Estimated by a model fitted to DFT

Calculations on Ga on Si's site next to vanadium (V, which isn't a vacancy) on C's site in 4H-SiC [P63mc] with ML-DFT-HSE06 (remark: shallow levels aren't counted) yield a transition level above valence band (+1/0) of 0.95 eV.